Estimates, from a fitted model

Columns: ML-estimated melting point T_m [K]; ML-estimated formation enthalpy [eV/atom]; ML-estimated Vickers hardness H_V [gigapascals]; ML-estimated volume per atom [Å³]; ML-estimated highest phonon frequency [THz]
La₂Si₅Ni₃ = 1700, -0.76, 8.1, 16.46, 12
KGdZnS₃ = 1500, -1.76, 2.05, 24.5, 10
GaCo₃ [P6₃/mmc] = 1400, -0.17, 3.79, 11.70, 8.2
Ca₀.₆Sr₀.₄F₂ = 1500, -4.23, 1.68, 14.60, 11
CrPtP = 1400, -0.54, 6.7, 13.99, 12
ErBe2F7 = 960, -3.87, 3.59, 13.92, 27
Sb₂Cr₃Se₂ = 1300, -0.39, 3.60, 20.4, 8.2
Eu₂S₃ = 1800, -2.18, 2.93, 22.3, 8.5
Mn₃.₆₅Sn₀.₃₅ = 1500, -0.04, 5.7, 13.49, 8.9
K₃FeOsF₁₀ = 880, -2.60, 2.48, 14.77, 19
Fe₂W₅ = 2300, 0.07, 14.4, 14.46, 9.5
TlAs = 710, 0.00, 1.27, 28.5, 5.3
SrTiF6 = 980, -3.83, 2.73, 13.67, 19
Hg₄Cl₂O₃ = 790, -0.59, 0.91, 19.02, 16
Gd₅AgO₈ [I-43d] = 2100, -3.35, 7.7, 14.51, 19
CsAgI₂ = 700, -1.07, 0.343, 41.3, 3.6
S2NiSn = 1100, -0.48, 1.92, 18.77, 10
DyCl = 1400, -1.80, 2.02, 26.1, 6.0
Mo₂I [Fd-3m] = 1500, -0.04, 3.45, 21.1, 9.0
SbAsNi₅ = 1300, -0.28, 4.64, 12.97, 8.6
Y₂Pt₃ [R-3m] = 2000, -1.08, 5.9, 19.68, 6.2
Li₂HfZnS₄ = 1400, -1.51, 2.81, 19.36, 13
Al₁₁Pb₁₀ = 560, 0.08, 1.50, 25.4, 7.6
LaCo₃ = 1300, -0.10, 4.07, 16.00, 8.0
SrPbCl4 = 890, -1.99, 0.453, 27.7, 6.3
YPd = 1700, -0.86, 1.66, 21.6, 3.8
Te3As = 600, -0.02, 0.99, 30.7, 6.1
Ba₀.₈₉Zn₀.₁₁F₂ = 1300, -4.01, 1.69, 17.92, 11
ScCrGe [P6₃/mmc] = 1800, -0.61, 6.1, 16.67, 8.7
Cs₂FeSiSe₄ = 1100, -1.02, 1.45, 32.6, 13
YZn₆ = 1200, -0.33, 4.06, 16.81, 7.4
Sc₆MoC₃F₁₂ = 1500, -3.14, 6.4, 12.85, 28